Surrogate-model predictions

Crystal; Theory; Remark; Work of separation (WoS) [J/m2]
ScPt(111) [Pm-3m] on top of GaPO₄(0001) [P3₁21]; ML-r²SCAN+rVV10; this method failed a lab check: work of separation; 3.12